Values estimated by a neural network for known or invented materials

We ran ML-r2SCAN+rVV10 on As$_5$ISr$_8$ (space group I$\bar{4}$, no. 82) and found that its mean electron effective mass is 0.51 m_e. When Sb$_4$Se$_7$Zn (space group P$\bar{3}$m1, no. 164) is calculated with ML-r2SCAN+rVV10, the bulk modulus is 39.0 GPa. We ran ML-r2SCAN+rVV10 on YMg2ScS6 (space group P21/m) and found that its predicted band gap is 1.48 eV. We ran ML-r2SCAN+rVV10 on amorphous Bi-O-N (N/(N+O) = 0.5) (remark: a learned potential made the glass) and found that its density is 7.92 g/cm³. We ran an ML model of a dielectric-dependent hybrid+SOC on the PbHf$_{0.75}$Ge$_{0.25}$O$_3$/Sr$_{0.5}$Pb$_{0.5}$Hf$_{0.75}$Ti$_{0.25}$O$_3$ heterojunction, strained to BaSn$_{0.5}$Ti$_{0.5}$O$_3$ (001) (remark: this method failed a lab check) and found that its electron barrier from the first layer into the second is 0.35 eV. When the AlAsP (P content 50%)/InP heterojunction, strained to InP (001) is calculated with ML-HSE06+SOC (remark: this method failed a lab check), the electron barrier from the first layer into the second is -0.11 eV. We ran ML-r2SCAN+U on the CaCo$_4$F$_{16}$Mn$_3$ (1 0 0) surface (space group Immm, no. 71) and found that its ionization energy is 6.05 eV. When a vacancy on the oxygen sublattice in As$_3$LiO$_8$ (space group C2/c, no. 15) (growth conditions giving the lowest defect formation energy) is calculated with ML-r2SCAN with HSE06 band edges (remark: further charges may be stable), the formation energy with Fermi level in mid gap is 0.75 eV.